Output of a DFT surrogate for possibly hypothetical materials.

1. La5RhAu2 (space group Pbam): ML-r²SCAN plasma frequency 2.25 eV
2. orthorhombic Fe3Ni4As8IrPt2 (space group #47): ML-r²SCAN plasma frequency 2.90 eV
3. cubic Mn2Al2NiP2Pd13 (space group #215): ML-r²SCAN plasma frequency 3.06 eV
4. monoclinic Zr4Co2Zn5 (space group #10): ML-r²SCAN plasma frequency 2.93 eV
5. orthorhombic TiTa2Pt (space group #40): ML-r²SCAN plasma frequency 3.32 eV
6. monoclinic La7CuSi6As2Pd3 (space group #12): ML-r²SCAN plasma frequency 1.91 eV
7. orthorhombic NdYVIn3N6 (space group #25): ML-r²SCAN plasma frequency 1.45 eV
8. hexagonal Cr2Rh3N (space group #194): ML-r²SCAN plasma frequency 3.58 eV
9. tetragonal YbCoIn5 (space group #123): ML-r²SCAN plasma energy in r2SCAN 3.83 eV
10. cubic NiZnAl (space group #216): ML-r²SCAN plasma frequency 8.09 eV
11. hexagonal Y3Sc3Ni4Sb6Rh8 (space group #187): ML-r²SCAN plasma frequency 2.66 eV
12. Ag2NbBi (space group Fm-3m): ML-r²SCAN plasma frequency 4.17 eV
13. Ba2Ir3Ge5 (space group Ibam): ML-r²SCAN plasma frequency 2.35 eV
14. orthorhombic Nb8W2Zn (space group #38): ML-r²SCAN plasma frequency 4.48 eV
15. orthorhombic SmPd2Sb2 (space group #20): ML-r²SCAN plasma frequency 3.44 eV
16. orthorhombic Zr6CoNi (space group #38): ML-r²SCAN plasma frequency 2.40 eV